# Predictions of a model fitted to DFT for known or invented materials (not first-principles results)

Calculations on the Hf(0001)/ThO<sub>2</sub>(111) (fluorite structure) interface with ML-r²SCAN+rVV10 with HSE06 band edges yield an electron barrier of 1.48 eV. Calculations on Ir(001) on Sr-ended SrSnO3(010) (orthorhombic perovskite structure) with ML-r²SCAN+rVV10 with HSE06 band edges yield an electron barrier of 0.65 eV. With ML-r²SCAN+rVV10 with HSE06 band edges, we obtain for CuPd(110) on LaScO3(010) (orthorhombic perovskite structure) an electron barrier of 3.62 eV. Calculations on the Ta(110)/GeO<sub>2</sub>(101) (rutile structure) interface with ML-r²SCAN+rVV10 with HSE06 band edges yield an electron barrier of 0.37 eV. With ML-r²SCAN+rVV10 with HSE06 band edges, we obtain for the CuAu(101)/YVO<sub>4</sub>(110) (zircon structure) interface an electron barrier of 0.45 eV. With ML-r²SCAN+rVV10 with HSE06 band edges, we obtain for the TiN(001)/LiTaO<sub>3</sub>(11−20) (lithium niobate structure) interface an electron barrier of 0.94 eV. With ML-r²SCAN+rVV10 with HSE06 band edges, we obtain for the Ag(111)/NaTaO<sub>3</sub>(001) (orthorhombic perovskite structure) interface an electron barrier of 0.27 eV. Calculations on the Cr(110)/ZnGa<sub>2</sub>O<sub>4</sub>(001) (spinel structure) interface with ML-r²SCAN+rVV10 with HSE06 band edges yield an electron barrier of 0.48 eV. Calculations on Nb(110) on LiF(110) (rock salt structure) with ML-r²SCAN+rVV10 with HSE06 band edges yield an electron barrier of 4.94 eV. Calculations on the RuAl(110)/BaO-ended BaZrO<sub>3</sub>(001) (cubic perovskite structure) interface with ML-r²SCAN+rVV10 with HSE06 band edges yield an electron barrier of 1.66 eV. With ML-r²SCAN+rVV10 with HSE06 band edges, we obtain for Re(0001) on Li3PO4(110) (lithiophosphate structure) an electron barrier of 4.48 eV. With ML-r²SCAN+rVV10 with HSE06 band edges, we obtain for the Rh(001)/LaOBr(001) (matlockite structure) interface an electron barrier of 1.69 eV. With ML-r²SCAN+rVV10 with HSE06 band edges, we obtain for the K(110)/Cu<sub>2</sub>O(111) (cuprite structure) interface an electron barrier of 0.42 eV. Calculations on the Pt(001)/BeO(11−20) (wurtzite structure) interface with ML-r²SCAN+rVV10 with HSE06 band edges yield an electron barrier of 5.88 eV. With ML-r²SCAN+rVV10 with HSE06 band edges, we obtain for the Os(0001)/Ta<sub>3</sub>N<sub>5</sub>(011) (pseudobrookite structure) interface an electron barrier of 0.41 eV. Calculations on Cu3Au(111) on CaMoO4(001) (scheelite structure) with ML-r²SCAN+rVV10 with HSE06 band edges yield an electron barrier of 0.68 eV. Calculations on the Cu<sub>3</sub>Au(111)/Zr-ended CaZrO<sub>3</sub>(010) (orthorhombic perovskite structure) interface with ML-r²SCAN+rVV10 with HSE06 band edges yield an electron barrier of 2.41 eV. With ML-r²SCAN+rVV10 with HSE06 band edges, we obtain for the Pb(001)/AlF<sub>3</sub>(11−20) (rhombohedral trifluoride structure) interface an electron barrier of 1.16 eV. With ML-r²SCAN+rVV10 with HSE06 band edges, we obtain for the Cd(0001)/ThO<sub>2</sub>(111) (fluorite structure) interface an electron barrier of 2.37 eV. With ML-r²SCAN+rVV10 with HSE06 band edges, we obtain for the K(110)/ZnTiO<sub>3</sub>(10−14) (ilmenite structure) interface an electron barrier of 0.57 eV. Calculations on the CuZn(110)/ZrSiO<sub>4</sub>(101) (zircon structure) interface with ML-r²SCAN+rVV10 with HSE06 band edges yield an electron barrier of 2.75 eV. With ML-r²SCAN+rVV10 with HSE06 band edges, we obtain for Ni(111) on KCl(110) (rock salt structure) an electron barrier of 2.52 eV. With ML-r²SCAN+rVV10 with HSE06 band edges, we obtain for the RuAl(110)/PbF<sub>2</sub>(111) (fluorite structure) interface an electron barrier of 2.31 eV. With ML-r²SCAN+rVV10 with HSE06 band edges, we obtain for the CuZn(110)/Si<sub>2</sub>N<sub>2</sub>O(110) (sinoite structure) interface an electron barrier of 4.17 eV. Calculations on the Cu(111)/ZrO<sub>2</sub>(−111) (baddeleyite structure) interface with ML-r²SCAN+rVV10 with HSE06 band edges yield an electron barrier of 1.55 eV. Calculations on the Rh(111)/Sr-ended SrHfO<sub>3</sub>(101) (orthorhombic perovskite structure) interface with ML-r²SCAN+rVV10 with HSE06 band edges yield an electron barrier of 2.91 eV. Calculations on the Y(0001)/SrHfO<sub>3</sub>(001) (orthorhombic perovskite structure) interface with ML-r²SCAN+rVV10 with HSE06 band edges yield an electron barrier of 0.88 eV. With ML-r²SCAN+rVV10 with HSE06 band edges, we obtain for the TiN(001)/CaMoO<sub>4</sub>(112) (scheelite structure) interface an electron barrier of 0.34 eV. With ML-r²SCAN+rVV10 with HSE06 band edges, we obtain for the CoAl(110)/Sc<sub>2</sub>Si<sub>2</sub>O<sub>7</sub>(110) (thortveitite structure) interface an electron barrier of 1.88 eV. With ML-r²SCAN+rVV10 with HSE06 band edges, we obtain for the Zn(0001)/SrF<sub>2</sub>(111) (fluorite structure) interface an electron barrier of 3.39 eV. With ML-r²SCAN+rVV10 with HSE06 band edges, we obtain for Pt3Sn(111) on MgO(110) (rock salt structure) an electron barrier of 3.46 eV. With ML-r²SCAN+rVV10 with HSE06 band edges, we obtain for the Au(001)/La<sub>2</sub>SiO<sub>5</sub>(−101) (X1 oxyorthosilicate structure) interface an electron barrier of 3.55 eV.